# Output of a DFT surrogate for real and hypothetical materials

amorphous B oxynitride with 29% N by ML-r2SCAN+rVV10 (remark: a learned potential made the glass) => density 2.05 g/cm³